Q: What does ML-r²SCAN+rVV10 give for CaF$_{2}$(111) deposited on Rb$_{2}$S$_{3}$(100) (remark: this method failed a lab check)?
A: The work of separation is 0.33 J m⁻².

Q: What does ML-r²SCAN+rVV10 give for rhombohedral Al$_{2}$O$_{3}$(0001) deposited on TbMg(100) (remark: this method failed a lab check)?
A: The work of separation is 2.52 J m⁻².

Q: What does ML-r²SCAN+rVV10 give for C2/c BiO2(11-1) on Fm-3m Ar(100) (remark: this method failed a lab check)?
A: The work of separation is 0.15 J m⁻².

Task: estimate the ML-r²SCAN+rVV10 result for TbMg(110) deposited on InP(110) (remark: this method failed a lab check).
Answer: work of separation 2.29 J m⁻²

Task: estimate the ML-r²SCAN+rVV10 result for P63mc MgTe(11-20) on I-42m Zr3GeO8(001) (remark: this method failed a lab check).
Answer: work of separation 0.81 J m⁻²

Task: estimate the ML-r²SCAN+rVV10 result for MgRh$_{2}$O$_{4}$(100) deposited on cubic ZrO$_{2}$(110) (remark: this method failed a lab check).
Answer: work of separation 2.67 J m⁻²

Q: What does ML-r²SCAN+rVV10 give for CrSb(0001) deposited on Bi$_{2}$SiO$_{5}$(100) (remark: this method failed a lab check)?
A: The work of separation is 2.39 J m⁻².

Q: What does ML-r²SCAN+rVV10 give for BaTiF$_{6}$(11-20) deposited on Si(100), lattice match 4 (remark: this method failed a lab check)?
A: The work of separation is 0.50 J m⁻².

Q: What does ML-r²SCAN+rVV10 give for Fd-3m Mg2GeO4(111) on I4/mcm BaTe2(112) (remark: this method failed a lab check)?
A: The work of separation is 1.57 J m⁻².

Q: What does ML-r²SCAN+rVV10 give for I41/amd Sn(100) on Pm-3m BaSnO3(110), fit 2 (remark: this method failed a lab check)?
A: The work of separation is 1.08 J m⁻².

Q: What does ML-r²SCAN+rVV10 give for Na(110) deposited on HfTe$_{2}$(0001), lattice match 2 (remark: this method failed a lab check)?
A: The work of separation is 0.81 J m⁻².

Task: estimate the ML-r²SCAN+rVV10 result for NbAu$_{2}$(10-11) deposited on Ca$_{3}$BiN(100) (remark: this method failed a lab check).
Answer: work of separation 1.84 J m⁻²